Estimated by a model fitted to DFT

Formula	Method	Remark	Result
I-42d CuInTe2(103) on Pna21 ZnCl2(100)	estimated r²SCAN+rVV10	-	work per unit area to separate the interface into two free surfaces 0.5 J/m^2
R-3c LaAlO3(01-12) on Fm-3m CdO(100)	estimated r²SCAN+rVV10	-	work per unit area to separate the interface into two free surfaces 0.9 J/m^2
Fddd TiSi2(001) on Pm-3m CsBr(110)	estimated r²SCAN+rVV10	this method failed a lab check: work of separation	work per unit area to separate the interface into two free surfaces 0.5 J/m^2
Ti₂N (110) [P4₂/mnm]/TaGe₂ (101̄0) [P6₂22] interface	estimated r²SCAN+rVV10	-	work per unit area to separate the interface into two free surfaces 3.9 J/m^2
Pb(001) on MoC(10−10) (tungsten carbide structure)	estimated r²SCAN+rVV10	this method has passed no lab check, and failed one on pairs that react	reversible work per unit area to separate the interface into two free surfaces 1.5 J/m^2
Y₅Si₃ (0001) [P6₃/mcm]/Ta₂C (0001) [P3̄m1] interface	estimated r²SCAN+rVV10	-	work per unit area to separate the interface into two free surfaces 3.8 J/m^2
Pm-3m CoAl(110) on R-3m Bi(01-12)	estimated r²SCAN+rVV10	-	work per unit area to separate the interface into two free surfaces 1.8 J/m^2
SrTl (100) [Pm3̄m]/BeSe (110) [F4̄3m] interface	estimated r²SCAN+rVV10	this method failed a lab check: work of separation	work per unit area to separate the interface into two free surfaces 0.8 J/m^2
Pb(111) on Zr-ended SrZrO3(010) (orthorhombic perovskite structure)	estimated r²SCAN+rVV10	this method failed a lab check: a work of adhesion's change between two substrates	reversible work per unit area to separate the interface into two free surfaces 0.6 J/m^2
P4/mmm CoPt(001) on I4/mmm Bi2O2Se(101)	estimated r²SCAN+rVV10	this method failed a lab check: work of separation	work per unit area to separate the interface into two free surfaces 1.9 J/m^2
Ni (100) [Fm3̄m]/IrF₃ (101̄1) [R3̄c] interface	estimated r²SCAN+rVV10	this method failed a lab check: work of separation	work per unit area to separate the interface into two free surfaces 2.3 J/m^2
TbHg (110) [Pm3̄m]/C (100) [Fd3̄m] interface	estimated r²SCAN+rVV10	this method failed a lab check: work of separation	work per unit area to separate the interface into two free surfaces 3.3 J/m^2
FePt (001) [P4/mmm]/Cu₂ZnSnS₄ (100) [I4̄] interface	estimated r²SCAN+rVV10	this method failed a lab check: work of separation	work per unit area to separate the interface into two free surfaces 2.7 J/m^2
LaSe (100) [Fm3̄m]/Ag₃AsS₃ (112̄0) [R3c] interface	estimated r²SCAN+rVV10	this method failed a lab check: work of separation	work per unit area to separate the interface into two free surfaces 1.3 J/m^2
GdVO₄ (110) [I4₁/amd]/Sr₂Ge (100) [Pnma] interface	estimated r²SCAN+rVV10	-	work per unit area to separate the interface into two free surfaces 1.1 J/m^2
Nb₅B₆ (010) [Cmmm]/Na₂O (111) [Fm3̄m] interface	estimated r²SCAN+rVV10	this method failed a lab check: work of separation	work per unit area to separate the interface into two free surfaces 1.5 J/m^2